Predictions of a model fitted to DFT for known or invented materials.

orthorhombic CuCoNiRh in Pmmm, orthorhombic
functional: ML-DFT-r2SCAN
spin polarization at EF: -53 %

tetragonal La3Ta2O2N5 in I4/mmm, tetragonal
functional: ML-DFT-r2SCAN
spin-orbit-corrected formation energy per atom: -2.21 eV per atom

CuAgRu2 in I-4m2
functional: ML-DFT-r2SCAN
interband imaginary permittivity ε″ at 2 eV: 39.3

monoclinic Sr2AgAu6Sn in C2/m, monoclinic
functional: ML-DFT-r2SCAN
RMS Fermi velocity: 6.51 ×10⁵ m/s

triclinic BaSr3Mn4Sn4O16 in P-1, triclinic
functional: ML-r2SCAN+U
energy change from FM to the most stable non-FM ordering: -35 meV per magnetic atom

Cu2GeN2S in Imm2
functional: ML-DFT-r2SCAN
minimum unscreened plasma energy over polarizations: 2.29 eV

hexagonal Cs2Au in P6_3/mmc, hexagonal
functional: ML-r2SCAN+rVV10
Fermi-level density of states: 0.84 per eV per atom

monoclinic SrNdCu4 in C2/m, monoclinic
functional: ML-DFT-r2SCAN
remark: 4f moments left out
magnetisation μ0M: 0.020 T